{"compound": "Pt3Sn(111) on MoC(10−10) (tungsten carbide structure)", "method": "ML-r²SCAN+rVV10", "remark": "this method failed a lab check", "W_sep [J/m^2]": 3.46}
{"compound": "Pt3Sn(111) on BaF2(111) (fluorite structure)", "method": "ML-r²SCAN+rVV10", "remark": "this method failed a lab check", "W_sep [J/m^2]": 0.53}
{"compound": "W(110)/KTaO₃(110) (cubic perovskite type)", "method": "ML-r²SCAN+rVV10", "remark": "this method failed a lab check", "W_sep [J/m^2]": 1.71}
{"compound": "Rh(001)/Ni₂B(101) (CuAl2 type)", "method": "ML-r²SCAN+rVV10", "remark": "this method failed a lab check", "W_sep [J/m^2]": 4.82}
{"compound": "Cu₃Au(111)/SiO₂(110) (rutile structure)", "method": "ML-r²SCAN+rVV10", "remark": "this method failed a lab check", "W_sep [J/m^2]": 0.80}
{"compound": "Ir(001)/SrF₂(111) (fluorite type)", "method": "ML-r²SCAN+rVV10", "remark": "this method failed a lab check", "W_sep [J/m^2]": 0.58}
{"compound": "Sb(0001)/TiSi₂(001) (C49 structure)", "method": "ML-r²SCAN+rVV10", "remark": "this method failed a lab check", "W_sep [J/m^2]": 0.87}
{"compound": "CuAu(101)/TaN-terminated TaN(101̄1) (tungsten carbide structure)", "method": "ML-r²SCAN+rVV10", "remark": "this method failed a lab check", "W_sep [J/m^2]": 2.59}
{"compound": "Na(110)/CdF₂(111) (fluorite type)", "method": "ML-r²SCAN+rVV10", "remark": "this method failed a lab check", "W_sep [J/m^2]": 1.06}
{"compound": "Ag(111)/B-terminated AlB₂(0001) (aluminium diboride type)", "method": "ML-r²SCAN+rVV10", "remark": "this method failed a lab check", "W_sep [J/m^2]": 2.24}
{"compound": "Nb(110) on TiSi2(001) (C54 structure)", "method": "ML-r²SCAN+rVV10", "remark": "this method failed a lab check", "W_sep [J/m^2]": 4.31}
{"compound": "Au(001)/TiSi₂(010) (C54 structure)", "method": "ML-r²SCAN+rVV10", "remark": "this method failed a lab check", "W_sep [J/m^2]": 2.77}